| crystal | symmetry | case | method | remark | result |
|---|---|---|---|---|---|
| Nb3Ni2Ge3 | #63 | - | ML-r²SCAN | - | bulk modulus 195 GPa |
| monolayer α-In2Se3 (octahedral In down) on NbN(100) | - | - | ML-r2SCAN+rVV10 with HSE06 band edges | this method failed a lab check | electron barrier -0.4 eV |
| GdWGe (100) surface | #129 | - | ML-r²SCAN | - | surface energy 1.9 J/m2 |
| Ti9N7O2 (102) surface | #107 | - | ML-r²SCAN | - | surface energy 1.6 J/m2 |
| SeSrAs2 | #189 | - | ML-r2SCAN and r2SCAN+rVV10 | - | static dielectric constant 11 |
| matlockite-type lanthanum oxychloride (001) covered by iron(110) | - | - | ML-r2SCAN+rVV10 with HSE06 band edges | - | electron barrier 1.5 eV |
| TiTa14Ru | Cmmm | (010) surface | an ML model of the study of adsorption in HSE06 (starting from r2SCAN's structures) | - | adsorption energy of H by HSE06 -1.2 eV |
| CaMgZn2F8 | Cmmm | - | ML-HSE06 | - | electronic permittivity 2.1 |
| Ge2Si | #2 | germanium antisite on the silicon site (GeSi) | ML-HSE06 | further charges may be stable | transition level above valence band (0/-1) 1.1 eV |
| ErPd3Be2 (110) surface | #74 | - | ML-PBEsol | - | work function 4.2 eV |
| potassium scandium molybdate | #13 | - | ML-r²SCAN | - | static dielectric constant 13 |
| Ti4Ga2CO (11-20) surface | #164 | - | ML-r²SCAN | - | work function 3.4 eV |
| cobalt(100) (Fm-3m)/copper indium sulfide (110) (I-42d) interface | - | - | ML-r2SCAN+rVV10 | this method failed a lab check | work of separation 1.9 J/m² |
| BiCa on amorphous HfO2 | - | - | ML-r²SCAN | a learned potential made the glass | unrelaxed work of separation 2.0 J/m² |
| Cr2O3Cl | Pmn21 | - | ML-r²SCAN | - | shear modulus 60 GPa |
| HfSn2HgF14 | I4/mmm | carriers: electrons | ML-HSE06 with spin-orbit coupling where it matters | - | mean electron effective mass 0.6 m_e |